Crystal, Theory, Remark, n-SBH [eV]
tetragonal SrNb4O6(001) on a tetragonal LaSF(001) substrate, ML-r²SCAN+rVV10 with HSE06 band edges, this method failed a lab check, -0.33
orthorhombic ScGe2(021) on a hexagonal BeO(10-10) substrate, ML-r²SCAN+rVV10 with HSE06 band edges, this method failed a lab check, 5.10
cubic Fe4N(100) on a tetragonal TeO2(101) substrate, ML-r²SCAN+rVV10 with HSE06 band edges, this method failed a lab check, 1.73
cubic Ir(100) on a monoclinic ZrSe3(001) substrate, ML-r²SCAN+rVV10 with HSE06 band edges, this method failed a lab check, 0.10
cubic Fe(110) on a tetragonal BAsO4(100) substrate, ML-r²SCAN+rVV10 with HSE06 band edges, this method failed a lab check, 2.02
cubic Cu(111) on a cubic SrO(100) substrate, ML-r²SCAN+rVV10 with HSE06 band edges, this method failed a lab check, 2.27
Fm-3m Ir(111) on P42/mnm NiF2(110), ML-r²SCAN+rVV10 with HSE06 band edges, this method failed a lab check, 2.98
orthorhombic PtSi(011) on a tetragonal LaOCl(001) substrate, ML-r²SCAN+rVV10 with HSE06 band edges, this method failed a lab check, 2.03
rhombohedral LiPb(11-20) on an orthorhombic BaPdS2(110) substrate, ML-r²SCAN+rVV10 with HSE06 band edges, this method failed a lab check, 0.00
hexagonal Ti3Al(0001) on a rhombohedral TlSbTe2(10-14) substrate, ML-r²SCAN+rVV10 with HSE06 band edges, this method failed a lab check, -0.08
cubic Na(100) on an orthorhombic Ba5Sb4(100) substrate, ML-r²SCAN+rVV10 with HSE06 band edges, this method failed a lab check, 0.11
Fm-3m VN(100) on Fm-3m SrF2(110), ML-r²SCAN+rVV10 with HSE06 band edges, this method failed a lab check, 2.66